Values estimated by a neural network for known or invented materials.

## Al-Si-O-N glass (cation ratio Al:Si = 89:11, N/(N+O) = 0.39)
ML-r2SCAN+rVV10 results
remark: a learned potential made the glass
average bond distance: 1.82 angstrom

## non-crystalline Co–Al–Si–B (69 at.% Co, 7 at.% Al, 10 at.% Si and 14 at.% B)
ML-r2SCAN results
remark: a learned potential made the glass
average bond distance: 2.44 angstrom

## W–B glass (37 at.% W and 63 at.% B, 2.973 g/cc)
ML-r2SCAN+rVV10 results
remark: a learned potential made the glass
average bond distance: 1.99 angstrom

## amorphous Se76Ti24 oxide
ML-r2SCAN+rVV10 results
remark: a learned potential made the glass
average bond distance: 1.87 angstrom